Machine-learning estimates (not first-principles results)

Calculations on Sr2Cd2SbAsO (I4mm) (at 300 K) with ML-r²SCAN+rVV10 yield a κ_L (isotopically pure) of 2.05 W m-1 K-1.
With an ML model of a dielectric-dependent hybrid with spin–orbit coupling, we obtain for the interface of β-(Al0.75In0.25)2O3 with β-(Al0.75Ga0.25)2O3 on a (001) β-Al1.5In0.5O3 substrate (remark: this method failed a lab check) a conduction-band edge of β-Al1.5Ga0.5O3 above that of β-Al1.5In0.5O3 of 0.45 eV.
With ML-r²SCAN+rVV10, we obtain for TlBaScCl6 (P-31c) a CBM effective mass of 7.1 m_0.
With ML-r²SCAN+rVV10 with HSE06 band edges, we obtain for an orthorhombic NbB(010) contact on ferroelectric orthorhombic ZrO2(100) (remark: this method failed a lab check) an n-SBH of 1.34 eV.
With ML-r2SCAN, we obtain for tetragonal YInSi3 (#107) a shear modulus μ of 17.3 GPa.
With an ML model of a dielectric-dependent hybrid with spin–orbit coupling, we obtain for the interface of NaNb0.25Sb0.75O3 with AgSbO3 on a (001) SrTiO3 substrate (remark: this method failed a lab check) a conduction-band edge of AgSbO3 above that of NaNb0.25Sb0.75O3 of -2.07 eV.
With ML-r²SCAN+rVV10, we obtain for a-Te40Se31Ge29 (remark: a learned potential made the glass) a Young's modulus E of 18.4 GPa.
With ML-r2SCAN, we obtain for Zr4FeTa3 (P4/mmm) an unscreened plasma frequency of 4.72 eV.
Calculations on monoclinic Zn3(BO3)(OH)2F (#6) with ML-r2SCAN yield a shear modulus μ of 27.1 GPa.
With ML-r²SCAN+rVV10, we obtain for rhombohedral CsYBeTe2Se (#148) a predicted VBM–CBM gap of 1.89 eV.
Calculations on the interface between Pb(111) and HfSi(210) with ML-r²SCAN+rVV10 (remark: this method failed a lab check) yield an ideal work of separation of 1.34 J/m2.
Calculations on trigonal KCoS2 (#164) with ML-r²SCANh yield a static relative permittivity of 9.6.
Calculations on the interface of InAlN (In fraction 0.3125) with AlGaN (Al fraction 0.375) on a (10−10) Al0.5625Ga0.4375N substrate with ML-HSE06 with spin–orbit coupling (remark: this method failed a lab check) yield a valence-band edge of In0.3125Al0.6875N above that of Al0.375Ga0.625N of 0.26 eV.
With ML-r²SCAN with HSE06 band edges, we obtain for a substitutional nitrogen impurity at the oxygen site in tetragonal Sr3Ga2O6 (#139) (remark: further charges may be stable) a (+/0) thermodynamic transition level above the valence band edge of 0.51 eV.
Calculations on tetragonal Cs2Rb2OI2 (#139) with ML-HSE06 yield a predicted VBM–CBM gap of 2.25 eV.
With ML-r²SCAN+rVV10 with HSE06 band edges, we obtain for orthorhombic SnS(100) on a monoclinic CuNbO3(110) substrate a valence-band edge of SnS above that of CuNbO3 of 1.35 eV.